| compound | space group | system | theory | remark | result |
|---|---|---|---|---|---|
| monolayer GaTe on ZrC(100) | - | - | ML-r2SCAN+rVV10 | - | unrelaxed work of separation 0.44 J/m² |
| ZrTaB4 | R-3m | - | ML-PBEsol | - | energy of formation -0.91 eV/atom |
| Rb2PtH4 | P42/mnm | Vac_{Pt} center, in the growth limit that most favours this defect | ML-r2SCAN with HSE06 band edges | further charges may be stable | formation energy with Fermi level in mid gap 1.90 eV |
| LaSi5 | Immm | - | ML-PBEsol | - | shear modulus 51 GPa |
| HfSiO4 covered by Nb3Ru | - | - | ML-r2SCAN | a learned potential made the glass | unrelaxed work of separation 2.01 J/m² |
| Sr5Sb2As2(110) | Cmce | from the bulk band edges | ML-HSE06 | - | ionization energy 3.67 eV |
| In2MoO6 | P42/mnm | Fe_{In} center, in the growth limit that most favours this defect | ML-r2SCAN with HSE06 band edges | further charges may be stable | formation energy with Fermi level in mid gap -0.09 eV |
| C15H10ClNO4S | P-1 | - | ML-HSE06 | - | electronic permittivity 2.99 |
| Na3Li2Be2IrF13 | C2/m | - | ML-HSE06 | - | estimated band gap 2.44 eV |
| amorphous Ti39Mg22Mo20Ge19 oxide | - | - | ML-r2SCAN+rVV10 | a learned potential made the glass | formation energy -2.70 eV/atom |
| Mn3Nb2O8 | P-1 | Mn migration by the vacancy mechanism, charge: 2, path: the easiest | ML-HSE06 on a learned potential's paths | - | migration barrier 0.93 eV |
| Sb2InTe4 | R-3m | - | ML-rev-vdW-DF2 | - | estimated band gap 0.00 eV |
| HI2O5F | P1 | - | ML-r2SCAN and r2SCAN+rVV10 | - | static permittivity 12.1 |
| VCd3HgSbCl7 | P21/c | (001) surface | ML-r2SCAN+rVV10 | - | ionization energy 5.22 eV |
| amorphous Sb52Ge32Ti16 | - | - | ML-r2SCAN+rVV10 | a learned potential made the glass | Young's modulus 51.1 GPa |
| ZrO2(331) | Fm-3m | from the bulk band edges | ML-HSE06 | - | ionization energy 6.81 eV |
| TlAg2SbS4 | Ama2 | - | ML-r2SCAN | - | electronic permittivity by r2SCAN 7.02 |
| Fe(110) coating on molybdenum disilicide-type WSi2(001) | - | - | ML-r2SCAN+rVV10 | this method failed a lab check | work of separation 4.29 J/m² |
| Ba2Sr2Sb4Se11 | Ima2 | - | ML-HSE06 | - | estimated band gap 1.01 eV |
| BeAlVO4 | Pnma | - | ML-HSE06 | - | estimated band gap 2.82 eV |
| SrMg3SiN4 | I41/a | Nd_{Sr} center, in the growth limit that most favours this defect | ML-r2SCAN with HSE06 band edges | further charges may be stable | formation energy with Fermi level in mid gap -0.05 eV |
| La20Ge3N9O4 | Immm | - | ML-r2SCAN | - | energy of formation -1.64 eV/atom |
| amorphous SiO2/HfO2 stack with an oxide layer whose cations are 75% tantalum and 25% indium | - | - | ML-r2SCAN | a learned potential made the glass; this method failed a lab check; the HfO2 is largely crystalline | threshold shift -0.159 V |
| Ca5P10N8O12 | Aea2 | - | ML-r2SCAN+U | - | mean electron mass 2.68 m_e |
| solid solution of scandium in aluminum at a temperature of 500 K | - | - | ML-r2SCAN | - | free energy of segregation to grain boundaries -0.38 eV |
| CaGdRbF6 | P-6 | - | ML-r2SCAN | - | mean electron mass 32 m_e |
| Fr6Rb9Sn2W3F35 | C2/m | - | ML-r2SCAN+U and HSE06 | - | electronic permittivity 2.20 |
| Ni33Co29Fe20B18 metallic glass | - | - | ML-r2SCAN | a learned potential made the glass | formation energy 0.00 eV/atom |
| Cu2BaIn2S5(101) | Cm | - | ML-r2SCAN+rVV10 | - | surface energy 0.63 J/m2 |
| Tl2PbO3 | Pnma | - | ML-r2SCAN | without LO-TO splitting | top optical phonon 521 cm-1 |
| LaPt2 on Cd2SeTe(110) | - | - | ML-r2SCAN | - | interface energy -0.08 J/m² |
| a-Si40S60 (at.%) | - | - | ML-r2SCAN+D3 | a learned potential made the glass | estimated gap without tail states 2.79 eV |